Surrogate-model predictions for possibly hypothetical materials (not simulated directly):

Calculations on trigonal CeAlFeO6 in P-31c, trigonal with ML-r2SCAN and HSE06 yield a reflectance below the gap of 0.19.

Calculations on tetragonal Rb3(B12H12)At in P42/nmc, tetragonal with ML-DFT-r2SCAN yield a reflectance below the gap of 0.07.

Calculations on monoclinic K2Cr3Br2F6 in P21/c, monoclinic with ML-r2SCAN+U and HSE06 yield a reflectance below the gap of 0.056.

Calculations on Li2Ga2SeS3 in C2 with ML-DFT-HSE06 yield a reflectance below the gap of 0.13.

With ML-DFT-HSE06, we obtain for monoclinic Ac6YLuZr2Cd3O19 in P21/c, monoclinic a reflectance below the gap of 0.12.

Calculations on Sr4Nb2O9 in P63/m with ML-DFT-HSE06 yield a reflectance below the gap of 0.09.

Calculations on triclinic Cu2Ca(TaO4)2 in P1, triclinic with ML-r2SCAN and HSE06 yield a reflectance below the gap of 0.13.

With ML-r2SCAN and HSE06, we obtain for monoclinic BaIrO4 in Pm, monoclinic a reflectance below the gap of 0.19.

With ML-DFT-r2SCAN, we obtain for rhombohedral Mg2ScSbO6 in R3, rhombohedral a reflectance below the gap of 0.10.

Calculations on rhombohedral FrGdTe2 in R-3m, rhombohedral with ML-r2SCAN+rVV10 and PBEsol yield a reflectance below the gap of 0.20.

With ML-DFT-HSE06, we obtain for triclinic CaAg2MgF8 in P-1, triclinic a reflectance below the gap of 0.053.

Calculations on ZnTe6O13 in R-3 with ML-r2SCAN+U and HSE06 yield a reflectance below the gap of 0.13.

With ML-DFT-r2SCAN, we obtain for K4NaNb5O15 in Pm a reflectance below the gap of 0.14.

With ML-DFT-HSE06, we obtain for MnNaO3 in P63cm a reflectance below the gap of 0.14.

Calculations on monoclinic lithium aluminum oxide (LiAlO2) in P21/c, monoclinic with ML-DFT-r2SCAN yield a reflectance below the gap of 0.055.

Calculations on hexagonal Fr3Cu2Te4As3 in P63/mmc, hexagonal with ML-DFT-HSE06 yield a reflectance below the gap of 0.22.

With ML-DFT-r2SCAN, we obtain for Mg3CdTe4 in P-43m a reflectance below the gap of 0.16.

Calculations on orthorhombic AlVO3 in Cmcm, orthorhombic with ML-DFT-HSE06 yield a reflectance below the gap of 0.11.

With ML-DFT-r2SCAN, we obtain for triclinic C12H8O10P2W2 in P-1, triclinic a reflectance below the gap of 0.09.

With ML-r2SCAN and HSE06, we obtain for Na2OsF7 in P21/c a reflectance below the gap of 0.036.

With ML-DFT-HSE06, we obtain for triclinic C12H17BO4S in P-1, triclinic a reflectance below the gap of 0.057.

Calculations on tetragonal Rb9Cd3Br5Cl10 in I4/mcm, tetragonal with ML-DFT-HSE06 yield a reflectance below the gap of 0.054.

With ML-r2SCAN+U+rVV10 and HSE06, we obtain for monoclinic Ti2F3(FH)2 in C2/m, monoclinic a reflectance below the gap of 0.064.

With ML-DFT-HSE06, we obtain for triclinic Zn2MgSiSe3S in P-1, triclinic a reflectance below the gap of 0.17.